Q: What does ML-HSE06+SOC give for the junction between InAs and In$_{0.4375}$Al$_{0.5625}$P$_{0.625}$Sb$_{0.375}$, strained to In$_{0.875}$Ga$_{0.125}$As (001) (remark: this method failed a lab check)?
A: The electron barrier from the first layer into the second is 1.03 eV.

Task: estimate the ML-HSE06+SOC result for the junction between In$_{0.5625}$Al$_{0.3125}$Ga$_{0.125}$As and Hg$_{x}$Cd$_{1-x}$S (x = 0.0625), strained to InP (110) (remark: this method failed a lab check).
Answer: electron barrier from the first layer into the second -0.33 eV

Task: estimate the ML-HSE06+SOC result for Zn0.5Cd0.5Se/MgS0.5625Te0.4375 on Al0.6875Ga0.3125Sb(110) (remark: this method failed a lab check).
Answer: electron barrier from the first layer into the second 1.19 eV

Q: What does ML-HSE06+SOC give for the junction between Zn$_{x}$Cd$_{1-x}$Se (x = 0.25) and GaSb, strained to GaSb (001) (remark: this method failed a lab check)?
A: The electron barrier from the first layer into the second is 0.54 eV.

Q: What does ML-HSE06+SOC give for the junction between ZnSe and Al$_{x}$Ga$_{1-x}$As (x = 0.6875), strained to GaAs (001) (remark: this method failed a lab check)?
A: The electron barrier from the first layer into the second is 0.28 eV.

Q: What does ML-HSE06+SOC give for the junction between GaAs$_{1-x}$Sb$_{x}$ (x = 0.5) and In$_{x}$Al$_{1-x}$As (x = 0.25), strained to ZnSe$_{0.375}$Te$_{0.625}$ (001) (remark: this method failed a lab check)?
A: The electron barrier from the first layer into the second is 0.33 eV.

Task: estimate the ML-HSE06+SOC result for In0.0625Al0.875Ga0.0625N/In0.125Al0.875N on GaN(0001) (remark: this method failed a lab check).
Answer: electron barrier from the first layer into the second -0.27 eV

Task: estimate the ML-HSE06+SOC result for InAs/Al0.25Ga0.75Sb on InP(001) (remark: this method failed a lab check).
Answer: electron barrier from the first layer into the second 1.09 eV

Task: estimate the ML-HSE06+SOC result for the junction between GaAs$_{1-x}$Sb$_{x}$ (x = 0.5) and ZnSe$_{1-x}$Te$_{x}$ (x = 0.0625), strained to GaAs (110) (remark: this method failed a lab check).
Answer: electron barrier from the first layer into the second 0.05 eV

Task: estimate the ML-HSE06+SOC result for the junction between GaSb and In$_{x}$Al$_{1-x}$As (x = 0.3125), strained to GaSb (001) (remark: this method failed a lab check).
Answer: electron barrier from the first layer into the second -0.09 eV

Q: What does ML-HSE06+SOC give for GaAs0.875P0.125/In0.3125Al0.6875P on Ge(001) (remark: this method failed a lab check)?
A: The electron barrier from the first layer into the second is -0.09 eV.

Task: estimate the ML-HSE06+SOC result for the junction between AlP and In$_{0.1875}$Al$_{0.3125}$Ga$_{0.5}$As, strained to GaAs$_{0.375}$P$_{0.625}$ (110) (remark: this method failed a lab check).
Answer: electron barrier from the first layer into the second 0.29 eV

Task: estimate the ML-HSE06+SOC result for the junction between Al$_{x}$Ga$_{1-x}$Sb (x = 0.375) and Al$_{0.5}$Ga$_{0.5}$As$_{0.3125}$Sb$_{0.6875}$, strained to InAs (001) (remark: this method failed a lab check).
Answer: electron barrier from the first layer into the second -0.15 eV

Q: What does ML-HSE06+SOC give for the junction between InP and In$_{x}$Al$_{1-x}$Sb (x = 0.25), strained to InP (001) (remark: this method failed a lab check)?
A: The electron barrier from the first layer into the second is 0.54 eV.

Q: What does ML-HSE06+SOC give for the junction between In$_{x}$Ga$_{1-x}$As (x = 0.0625) and In$_{0.375}$Al$_{0.5}$Ga$_{0.125}$As, strained to GaAs (001) (remark: this method failed a lab check)?
A: The electron barrier from the first layer into the second is 0.23 eV.

Q: What does ML-HSE06+SOC give for the junction between In$_{x}$Ga$_{1-x}$As (x = 0.6875) and In$_{x}$Al$_{1-x}$As (x = 0.1875), strained to InP (001) (remark: this method failed a lab check)?
A: The electron barrier from the first layer into the second is 0.88 eV.

Task: estimate the ML-HSE06+SOC result for Si0.25Ge0.75/Si0.28125Ge0.71875 on Si0.5Ge0.5(110) (remark: this method failed a lab check).
Answer: electron barrier from the first layer into the second 0.00 eV

Q: What does ML-HSE06+SOC give for Al0.8125Ga0.1875As/GaAs0.125Sb0.875 on InP(001) (remark: this method failed a lab check)?
A: The electron barrier from the first layer into the second is 0.15 eV.

Q: What does ML-HSE06+SOC give for AlP/In0.0625Ga0.9375As on GaAs(110) (remark: this method failed a lab check)?
A: The electron barrier from the first layer into the second is 0.14 eV.

Q: What does ML-HSE06+SOC give for the junction between In$_{0.1875}$Ga$_{0.8125}$As$_{0.375}$P$_{0.625}$ and In$_{0.4375}$Al$_{0.25}$Ga$_{0.3125}$As$_{0.125}$P$_{0.875}$, strained to GaAs (001) (remark: this method failed a lab check)?
A: The electron barrier from the first layer into the second is 0.13 eV.

Task: estimate the ML-HSE06+SOC result for GaSb/In0.0625Ga0.9375As0.25Sb0.75 on GaSb(001) (remark: this method failed a lab check).
Answer: electron barrier from the first layer into the second -0.31 eV

Q: What does ML-HSE06+SOC give for the junction between Al$_{x}$Ga$_{1-x}$Sb (x = 0.3125) and Cd$_{0.9375}$Mg$_{0.0625}$S$_{0.75}$Te$_{0.25}$, strained to InAs$_{0.5}$P$_{0.5}$ (001) (remark: this method failed a lab check)?
A: The electron barrier from the first layer into the second is -0.91 eV.

Task: estimate the ML-HSE06+SOC result for the junction between In$_{x}$Ga$_{1-x}$As (x = 0.125) and InAs, strained to InP (110) (remark: this method failed a lab check).
Answer: electron barrier from the first layer into the second -0.07 eV

Task: estimate the ML-HSE06+SOC result for the junction between Cd$_{x}$Mg$_{1-x}$S (x = 0.125) and In$_{0.1875}$Al$_{0.625}$Ga$_{0.1875}$P, strained to Ge (110) (remark: this method failed a lab check).
Answer: electron barrier from the first layer into the second -0.17 eV

Q: What does ML-HSE06+SOC give for the junction between In$_{0.875}$Ga$_{0.125}$As$_{0.875}$Sb$_{0.125}$ and Hg$_{0.375}$Cd$_{0.625}$S$_{0.625}$Te$_{0.375}$, strained to GaSb (001) (remark: this method failed a lab check)?
A: The electron barrier from the first layer into the second is 0.14 eV.

Q: What does ML-HSE06+SOC give for the junction between Si$_{1-x}$Ge$_{x}$ (x = 0.625) and In$_{x}$Al$_{1-x}$P (x = 0.3125), strained to Ge (001) (remark: this method failed a lab check)?
A: The electron barrier from the first layer into the second is 0.06 eV.

Q: What does ML-HSE06+SOC give for the junction between In$_{x}$Ga$_{1-x}$As (x = 0.9375) and GaAs$_{1-x}$Sb$_{x}$ (x = 0.75), strained to InAs (001) (remark: this method failed a lab check)?
A: The electron barrier from the first layer into the second is 0.61 eV.

Task: estimate the ML-HSE06+SOC result for the junction between Al$_{x}$Ga$_{1-x}$P (x = 0.625) and In$_{0.1875}$Al$_{0.8125}$As$_{0.5625}$P$_{0.4375}$, strained to In$_{0.1875}$Ga$_{0.8125}$P (001) (remark: this method failed a lab check).
Answer: electron barrier from the first layer into the second 0.01 eV

Q: What does ML-HSE06+SOC give for the junction between Si$_{1-x}$Ge$_{x}$ (x = 0.03125) and Si$_{1-x}$Ge$_{x}$ (x = 0.21875), strained to Si$_{0.6875}$Ge$_{0.3125}$ (110) (remark: this method failed a lab check)?
A: The electron barrier from the first layer into the second is 0.11 eV.

Q: What does ML-HSE06+SOC give for the junction between In$_{0.5}$Al$_{0.375}$Ga$_{0.125}$As and Cd$_{0.875}$Mg$_{0.125}$S$_{0.4375}$Se$_{0.5625}$, strained to In$_{0.1875}$Al$_{0.8125}$Sb (001) (remark: this method failed a lab check)?
A: The electron barrier from the first layer into the second is 0.03 eV.

Task: estimate the ML-HSE06+SOC result for the junction between In$_{x}$Al$_{1-x}$As (x = 0.375) and In$_{0.875}$Ga$_{0.125}$As$_{0.75}$P$_{0.25}$, strained to In$_{0.375}$Al$_{0.625}$As (001) (remark: this method failed a lab check).
Answer: electron barrier from the first layer into the second -0.77 eV

Q: What does ML-HSE06+SOC give for the junction between In$_{x}$Al$_{1-x}$P (x = 0.625) and Ge, strained to Ge (001) (remark: this method failed a lab check)?
A: The electron barrier from the first layer into the second is -0.29 eV.